# Output of a DFT surrogate for real and hypothetical materials (not simulated directly)

ML-r2SCAN meta-GGA gives Al₂O₃-GeO₂ glass (36.1 mol% GeO₂, balance Al₂O₃) (remark: a learned potential made the glass) an εs of 8.9.
ML-r2SCAN meta-GGA gives the (010) face of monoclinic TiMo₂C₂ (space group C2/c, no. 15) a workfunction of 3.87 eV.
ML-r2SCAN+rVV10 with HSE06 band edges gives potassium niobate (100) on bismuth silicon oxide (100) a valence-band edge of KNbO₃ above that of Bi₁₂SiO₂₀ of -0.68 eV.
ML-HSE06 with spin–orbit coupling gives CdS0.5625Se0.4375/In0.0625Al0.9375As0.125Sb0.875 on GaSb(001) (remark: this method failed a lab check) a valence-band edge of CdS₀.₅₆₂₅Se₀.₄₃₇₅ above that of In₀.₀₆₂₅Al₀.₉₃₇₅As₀.₁₂₅Sb₀.₈₇₅ of -1.30 eV.
an ML model of the study of a defect (r2SCAN+rVV10, against HSE06's band edges) predicts that a P dopant on a S site in monoclinic In₂Ge₄Te₄S₃ (space group Cc, no. 9) (remark: further charges may be stable) has an E_f(defect) at EF = (EV + EC)/2 for the most favorable chemical potentials of 0.46 eV.
ML-r2SCAN+rVV10 predicts that HfO₂-TiO₂ glass (25 mol% TiO₂, balance HfO₂) (remark: a learned potential made the glass) has a formation energy E_f of -3.64 eV per atom.
ML-r2SCAN meta-GGA predicts that cubic SnBrF (space group P2₁3, no. 198) has a formation enthalpy of -1.57 eV per atom.
ML-r2SCAN meta-GGA gives monoclinic CuHf₂N₈·H₂O (space group C2/c, no. 15) an effective mass of a hole (m*h) of 5.2 m_e.